Formula, Symmetry, Functional, Clamped-ion polarisability [Å³ per formula unit]
tetragonal (NH₄)₂AsO(P₂O₇), P4bm, ML-HSE06, 16.7
triclinic LaInSeO₆, P-1, ML-HSE06, 13.2
orthorhombic Sr₅As₂O₂, Ima2, ML-r²SCAN and r²SCAN+rVV10, 34.9
triclinic KNaMnGe₄O₁₀, P-1, ML-r²SCAN+U and HSE06, 20.9
Be7P3ON9, P21/c, ML-HSE06, 19.4
Cs4SiNi3F14, I4/mmm, ML-HSE06, 25.3
orthorhombic TlAuSe, Cmcm, ML-HSE06, 15.5
monoclinic Li₄SnOsO₆, C2, ML-HSE06, 14.5
orthorhombic Zn₄TeSe₃, Pmm2, ML-r²SCAN and r²SCAN+rVV10, 29.2
monoclinic BaTa₂O₆, C2/m, ML-HSE06, 15.3
monoclinic Cs₂CrO₄, P2₁/c, ML-r²SCAN+U and HSE06, 12.6
triclinic CdSi₂GeH₁₆C₉O₁₁, P-1, ML-r2SCAN, 32.1
rhombohedral Cs₂MnSn₃O₈, R3m, ML-HSE06, 25.2
YI3, R-3, ML-r²SCAN and r²SCAN+rVV10, 20.6
CuCo2F9, C2, ML-r²SCAN+U and HSE06, 16.4
CaZnCl4, Pnna, ML-r²SCAN and r²SCAN+rVV10, 13.7